Surrogate-model predictions

Within estimated r²SCAN+rVV10, the TiAl (101)/KAlF₄ (102) interface (remark: this method failed a lab check: work of separation) is found to have a work of separation of 0.6 J/m².
Within estimated r²SCAN+rVV10, I-42d ZnGeAs2(110) on Pnma LaScO3(100) is found to have a work of separation of 1.22 J/m².
Within estimated r²SCAN+rVV10, the Ti₃InN (111)/Li (111) interface is found to have a work of separation of 2.09 J/m².
Within estimated r²SCAN+rVV10, the ThRh₃ (110)/Pd₂Si (101̄0) interface is found to have a work of separation of 4.16 J/m².
the NiAl (110)/InP (111)B interface was studied in estimated r²SCAN+rVV10 (remark: this method failed a lab check: work of separation), where its work of separation equals 1.85 J/m².
Fm-3m CaF2(110) on Cmcm La3TaO7(001) was studied in estimated r²SCAN+rVV10, where its work of separation equals 1.71 J/m².
the ScAl₃ (100)/ZrN (100) interface was studied in estimated r²SCAN+rVV10, where its work of separation equals 1.76 J/m².
I4/mmm ZrH2(112) on Pm-3m Ti3AlN(100) was studied in estimated r²SCAN+rVV10, where its work of separation equals 2.28 J/m².
the ZrIr₃ (110)/Ta₂AlC (0001) interface was studied in estimated r²SCAN+rVV10, where its work of separation equals 6.4 J/m².
Imm2 Cu2GeTe3(121) on P6/mmm SrAg5(0001) was studied in estimated r²SCAN+rVV10, where its work of separation equals 1.41 J/m².
CuPd (110) on top of V₂C (110) (ζ-Fe2N structure) was studied in estimated r²SCAN+rVV10 (remark: this method has passed no lab check, and failed one on pairs that react), where its work of separation equals 3.93 J/m².
Within estimated r²SCAN+rVV10, Cmcm BaPd(010) on P21/m ZrTe3(001) is found to have a work of separation of 1.09 J/m².
the Mo₂C (101)/Co₂MnGa (111) interface was studied in estimated r²SCAN+rVV10, where its work of separation equals 4.83 J/m².
Within estimated r²SCAN+rVV10, the SrTiO₃ (100)/WO₃ (001) interface is found to have a work of separation of 0.6 J/m².
the Rb₂PtS₂ (001)/AgTaF₆ (001) interface was studied in estimated r²SCAN+rVV10, where its work of separation equals 0.97 J/m².
the Co₂AlSi₂ (0001)/Li (110) interface was studied in estimated r²SCAN+rVV10, where its work of separation equals 2.51 J/m².